At the ML-r2SCAN+rVV10 level, CdAlAsS [No. 1] shows a bulk modulus of 67 GPa.

At the ML-r2SCAN level, Sr$_2$Ni$_4$GeZn$_3$ [No. 115] shows a bulk modulus of 83 GPa.

According to ML-r2SCAN, SrCu4P2 [P42/mnm] has a bulk modulus of 107 GPa.

At the ML-r2SCAN+rVV10 level, Ge2Mo8Se13S16 [P-1] shows a bulk modulus of 32.3 GPa.

At the ML-r2SCAN level, Ir5Sn [P4/mmm] shows a bulk modulus of 294 GPa.

At the ML-r2SCAN level, CaCuSn$_4$ [No. 63] shows a bulk modulus of 53 GPa.

According to ML-r2SCAN+rVV10, Mg$_2$CdTeO$_6$ [No. 15] has a bulk modulus of 125 GPa.

At the ML-r2SCAN level, FrSO$_4$ [No. 15] shows a bulk modulus of 15.4 GPa.

At the ML-r2SCAN level, Ti$_5$Tl$_3$B [No. 65] shows a bulk modulus of 101 GPa.

According to ML-r2SCAN, La$_7$Zr [No. 225] has a bulk modulus of 27.0 GPa.

According to ML-r2SCAN, CdCr$_3$S$_4$ [No. 31] has a bulk modulus of 60 GPa.

At the ML-PBEsol level, Sr$_4$Ge$_3$N$_2$ [No. 11] shows a bulk modulus of 49.6 GPa.

At the ML-r2SCAN level, Cu$_3$Ag$_5$Cl$_2$F$_{13}$ [No. 35] shows a bulk modulus of 60 GPa.

At the ML-r2SCAN level, Lu4NiAu3Sn4 [P-43m] shows a bulk modulus of 94 GPa.

At the ML-r2SCAN+rVV10 level, Ta$_2$Be$_2$KrCl$_{12}$F$_4$ [No. 82] shows a bulk modulus of 10.7 GPa.

At the ML-r2SCAN level, Li2ZnBr4 [Pnma] shows a bulk modulus of 20.6 GPa.